Surrogate-model predictions for materials that may not exist:

When amorphous calcium germanium silicon oxide (Ge/(Ca+Ge+Si) = 0.33, Si/(Ca+Ge+Si) = 0.13) is calculated with ML-r2SCAN+rVV10 (remark: a learned potential made the glass), the Young's modulus is 71 GPa.
When amorphous C97H3 at 2.745 g/cm³ is calculated with ML-r2SCAN+rVV10 (remark: a learned potential made the glass), the Young's modulus is 507 GPa.
We ran ML-r²SCAN on Co-Ni-B amorphous alloy (36 at.% Ni and 21 at.% B, balance Co) (remark: a learned potential made the glass; the modulus is about 15% above a fully relaxed glass's) and found that its Young's modulus is 156 GPa.
We ran ML-r2SCAN+rVV10 on a-Hf-Zr-Si-O (cation ratio Hf:Zr:Si = 73:19:8) (remark: a learned potential made the glass) and found that its Young's modulus is 142 GPa.